# Machine-learning estimates for real and hypothetical materials (not calculations)

Au₂Ba₂Sb (space group Immm) was studied in ML-r2SCAN, where its mean sound speed equals 1.66 km/s. InSc₃Se₆ (space group I4₁/amd) was studied in ML-r²SCAN+rVV10 shifted to the HSE06 gap, where its direct absorption at 589 nm equals 2.2 per μm. K₃H₆C₇O₂F₆ (space group P2₁/c) was studied in ML-r²SCAN and r²SCAN+rVV10, where its electronic polarisability equals 20.4 Å³ per formula unit. NiSbZr (space group P4/nmm) was studied in ML-r2SCAN, where its elastic constant (C44) equals 47.5 GPa.